Machine-learning estimates, not calculations

## zinc-blende Si0.5Ge0.5, P–N defect pair (P_Si–N_i), chemically ordered alloy
ML-HSE results
E_bind (positive means attraction) for P_Si^{1+} + N_i^{1-} -> (P_Si–N_i)^{0}: 0.71 eV